We used a machine-learned model to estimate what the named method would give for every value below; these are not calculations or measurements. Some random noise has been added.

ML-estimated HSE06 | the O monovacancy and a single Re atom replacing Ce side by side in CeO2 (Fm-3m) | pair dissociation energy (energy needed to split the neutral pair into isolated neutral defects) | 0.9 eV
In this work, the defect-pair binding energy (all species neutral, positive for attraction) for InP (F-43m) containing the V_In defect and Mo substituting for In as nearest neighbours at the ML-estimated HSE06 level is 0.65 eV.
As for Fe on the Si sublattice with C at a site normally held by N as its nearest neighbour in orthorhombic Si2N2O, the complex binding energy (sum of the two neutral formation energies minus that of the neutral pair) with ML-estimated HSE06 comes out at 2.5 eV.
With exchange and correlation described by ML-estimated HSE06, the pair binding energy (neutral charge states, negative if unbound) for the first-neighbour pair formed by Si on the As sublattice and a single S interstitial in AlAs (F-43m) is about 0.57 eV.
If you need the binding energy (separated minus paired, all defects neutral) for In substituting for Cd next to Cr on the Cd sublattice in CdTe (F-43m), ML-estimated HSE06 gives 0.5 eV.
For reference, the ML-estimated HSE06 binding energy (drop in energy from two distant neutral defects to one neutral pair) for the Ni interstitial immediately neighbouring Bi occupying one O site in Al2O3 (R-3c) is about 4.6 eV.
What does ML-estimated HSE06 give for the pair stabilization energy (energy saved by combining two neutral defects into a neutral complex) of the Se_N substitutional defect paired with the Mg-on-Ga substitution at nearest-neighbour distance in wurtzite GaN? about 3.81 eV.
The pairing energy (isolated neutral defects minus neutral pair, positive if bound) for an extra Ni atom between lattice sites with the Si monovacancy as its nearest neighbour in SiC (P63mc), according to ML-estimated HSE06, is about 7.5 eV.
The ML-estimated HSE06 number for the pairwise binding energy of Mo substituting for Zn immediately neighbouring the Sr-on-Zn substitution in ZnSe (F-43m) (remark: all defects neutral) is 0.4 eV.
For the binding energy (energy released when two neutral defects form a neutral pair) of one Na atom in an interstitial position adjacent to the Mn interstitial in β-Si3N4, ML-estimated HSE06 yields about 1.5 eV.
The short answer is that the ML-estimated HSE06 association energy (energy released on pairing, with all species neutral) for the 1NN complex of C substituting for Sb with the C_Sb substitutional defect in GaSb is -0.8 eV.
The table lists the ML-estimated HSE06 association energy (energy released on pairing, with all species neutral) for Zr on the Mg sublattice as a nearest neighbour of an empty O lattice site in MgO (Fm-3m) as about 1.8 eV.
Turning to an interstitial B atom and Li at an interstitial site side by side in MoS2 (P63/mmc), the ML-estimated HSE06 neutral binding energy (referenced to the two isolated neutral defects, positive if pairing is favoured) amounts to 1.0 eV.
